Estimated by a model fitted to DFT

1. hafnium oxide [Pca21], H(i)–Ti(Hf) complex: ML-estimated HSE association energy (energy cost of separating the pair) for Ti(Hf)[−] + H(i)[+] -> (Ti(Hf)–H(i))[0] 0.5 eV
2. bixbyite In2O3 [Ia-3], Be on In's site next to Ti on In's site: ML-HSE association energy (energy cost of separating the pair) for neutral defects 1.94 eV
3. beta-Si3N4 [P63/m], P on Si's site next to Sn on Si's site: ML-HSE association energy (energy cost of separating the pair) for neutral defects 0.45 eV
4. zinc-blende GaAs [F-43m], As on Ga's site next to Zr on Ga's site: ML-HSE association energy (energy cost of separating the pair) for As(Ga)[+] + Zr(Ga)[+] -> (As(Ga)–Zr(Ga))[2+] -0.19 eV
5. α-quartz silica [P3221], Na(i)–Cu(i) complex: estimated HSE association energy (energy cost of separating the pair) for neutral defects 3.96 eV
6. zinc-blende ZnS [F-43m], Na(i)–Co(i) complex: ML-HSE association energy (energy cost of separating the pair) for neutral defects 0.77 eV
7. hexagonal boron nitride, Cu(i)–Al(B) complex: surrogate HSE association energy (energy cost of separating the pair) for Al(B)[0] + Cu(i)[2+] -> (Al(B)–Cu(i))[2+] 0.51 eV
8. IGZO [P2/m], H(i)–Na(Ga) complex, long-range-ordered alloy: ML-predicted HSE association energy (energy cost of separating the pair) for neutral defects 3.3 eV
9. rhombohedral perovskite lanthanum aluminate, Sn(La)–Li(Al) complex: ML-estimated HSE association energy (energy cost of separating the pair) for Li(Al)[2−] + Sn(La)[−] -> (Li(Al)–Sn(La))[3−] -0.03 eV
10. anatase (titanium dioxide), Y(Ti)–Na(Ti) complex: ML-HSE association energy (energy cost of separating the pair) for neutral defects 0.5 eV
11. zincite (zinc oxide), K(i)–Cl(O) complex: estimated HSE association energy (energy cost of separating the pair) for neutral defects -0.46 eV
12. cubic boron arsenide [F-43m], Sc(B)–Sb(B) complex: ML-HSE association energy (energy cost of separating the pair) for n-type limit, EF = Ec 0.07 eV